Neural-network predictions for known or invented materials

ML-r2SCAN+rVV10 predicts that the (0 1 0) face of KLuZnTe<sub>3</sub> (Cmcm) has an ionization potential of 3.25 eV. ML-DFT-r2SCAN gives the (1 1 -1) face of V<sub>2</sub>Cr<sub>2</sub>As<sub>3</sub>P<sub>3</sub>S<sub>2</sub>O<sub>24</sub> (C2/c) an ionization potential of 6.54 eV. ML-DFT-r2SCAN gives the (1 0 0) face of BeAl<sub>2</sub>Te<sub>4</sub> (I-4) an ionization potential of 5.49 eV. ML-DFT-r2SCAN gives the (0 1 0) face of FrSiS<sub>3</sub> (Cc) an ionization potential of 4.81 eV. ML-r2SCAN+rVV10 predicts that the (0 1 0) face of FeCr<sub>2</sub>SeS<sub>3</sub> (Imm2) has an ionization potential of 5.48 eV. ML-r2SCAN+rVV10 predicts that the (1 1 0) face of AgZnAlTe<sub>3</sub> (C222<sub>1</sub>) has an ionization potential of 5.49 eV. ML-DFT-PBEsol gives the (1 1 -2) face of TiPbF<sub>6</sub> (C2) an ionization potential of 8.72 eV. ML-DFT-r2SCAN gives the (01-12) face of HgHf(AlO<sub>3</sub>)<sub>2</sub> (R-3) an ionization potential of 6.64 eV. ML-DFT-r2SCAN gives the (1 0 0) face of Cs<sub>4</sub>ZnSeS<sub>2</sub> (P2<sub>1</sub>) an ionization potential of 2.70 eV. ML-DFT-r2SCAN predicts that the (1 1 0) face of MoSiO<sub>5</sub> (I4mm) has an ionization potential of 8.19 eV. ML-DFT-r2SCAN predicts that the (1 0 1) face of Nd<sub>8</sub>BeZn<sub>3</sub>In<sub>4</sub>Te<sub>20</sub> (Pnma) (remark: 4f levels left out) has an ionization potential of 4.61 eV. ML-r2SCAN+rVV10 predicts that the (010) surface of Cs2AgTaSe4 (Fddd) has an ionization potential of 4.72 eV. ML-r2SCAN+rVV10 gives the (0 0 1) face of CsAlSe<sub>2</sub> (C2/c) an ionization potential of 4.96 eV. ML-r2SCAN+rVV10 predicts that the (1 0 3) face of LiSrAs (Pnma) has an ionization potential of 3.57 eV. ML-DFT-r2SCAN predicts that the (01-15) face of LaHBr<sub>2</sub> (R3m) has an ionization potential of 6.60 eV. ML-r2SCAN+rVV10 predicts that the (20-3) surface of Sr3CaSi4O12 (C2) has an ionization potential of 5.98 eV. ML-r2SCAN+rVV10 gives the (11-20) face of Cd<sub>3</sub>AlAsS<sub>3</sub> (P3m1) an ionization potential of 5.82 eV. ML-DFT-r2SCAN gives the (11-1) surface of Ca5Ga3GeP5 (C2) an ionization potential of 3.82 eV. ML-DFT-r2SCAN predicts that the (0 0 1) face of NaThTaO<sub>5</sub> (P4/nmm) has an ionization potential of 5.59 eV. ML-DFT-r2SCAN predicts that the (1 0 0) face of MgAl(HAsO<sub>4</sub>)(AsO<sub>4</sub>)·2H<sub>2</sub>O (P2<sub>1</sub>) has an ionization potential of 7.80 eV. ML-DFT-r2SCAN predicts that the (11-20) face of HgBeTeSe (R3m) has an ionization potential of 5.34 eV. ML-r2SCAN+rVV10 predicts that the (100) surface of Ag2MgGeTe2Se2 (C2) has an ionization potential of 5.18 eV. ML-r2SCAN+rVV10 predicts that the (0 0 1) face of Rb<sub>2</sub>Ga<sub>4</sub>S<sub>9</sub> (P-4n2) has an ionization potential of 4.17 eV. ML-DFT-r2SCAN predicts that the (01-12) face of AcInO<sub>3</sub> (R3c) has an ionization potential of 4.84 eV. ML-r2SCAN+rVV10 predicts that the (001) surface of S4SbAsI2 (I-42m) has an ionization potential of 6.15 eV. ML-r2SCAN+rVV10 gives the (01-11) face of SnBe<sub>2</sub>(NH<sub>3</sub>)<sub>2</sub>F<sub>6</sub> (P-3) an ionization potential of 7.25 eV. ML-DFT-r2SCAN gives the (10-10) face of CaGaAsO (P6<sub>3</sub>mc) an ionization potential of 4.40 eV. ML-r2SCAN+U gives the (4 0 -1) face of Ca<sub>3</sub>Be<sub>2</sub>Co<sub>2</sub>Bi<sub>4</sub>O<sub>15</sub> (C2/m) an ionization potential of 4.93 eV. ML-DFT-r2SCAN predicts that the (0 1 1) face of SrCo<sub>2</sub>O<sub>3</sub> (Immm) has an ionization potential of 2.41 eV. ML-r2SCAN+rVV10 predicts that the (0001) surface of La3Cr3Mo2Se13 (P312) has an ionization potential of 4.67 eV. ML-r2SCAN+rVV10 gives the (0 1 0) face of CdGaSbTe (Pmn2<sub>1</sub>) an ionization potential of 4.79 eV. ML-DFT-r2SCAN predicts that the (1 1 1) face of wurtz-stannite Cu<sub>2</sub>MgSiS<sub>4</sub> has an ionization potential of 5.04 eV.